{"compound": "AlIrBa2N", "space_group": "P4/mmm", "method": "ML-r²SCAN+rVV10", "formation energy per atom including spin-orbit coupling [eV atom⁻¹]": -0.51}